{"formula": "Hf4CuAlN2", "sg": "P-6m2", "xc": "ML-DFT (r2SCAN)", "plasma frequency ωp [eV]": 3.5}
{"formula": "ordered Ca0.5Sr0.5Zn2", "sg": "R-3m", "xc": "ML-DFT (r2SCAN)", "plasma frequency ωp [eV]": 5.1}
{"formula": "Y2ScSe3", "sg": "Immm", "xc": "ML-r2SCAN+rVV10", "plasma frequency ωp [eV]": 5.6}
{"formula": "AuZn4", "sg": "I4/m", "xc": "ML-DFT (r2SCAN)", "plasma frequency ωp [eV]": 8.8}
{"formula": "NiZnGa", "sg": "Pmmm", "xc": "ML-DFT (r2SCAN)", "plasma frequency ωp [eV]": 6.4}
{"formula": "Ru5B2As", "sg": "I4/mcm", "xc": "ML-DFT (r2SCAN)", "plasma frequency ωp [eV]": 3.5}
{"formula": "Tm6MnCa2", "sg": "P-62m", "xc": "ML-r2SCAN+rVV10", "plasma frequency ωp [eV]": 1.7}
{"formula": "YbIr4Zn2", "sg": "P42/mnm", "xc": "ML-DFT (r2SCAN)", "plasma frequency ωp [eV]": 3.0}